Crystal	Theory	Remark	Energy of formation [eV atom⁻¹]
amorphous Mo0.71W0.29	ML-DFT (r2SCAN)	a learned potential made the glass	0.4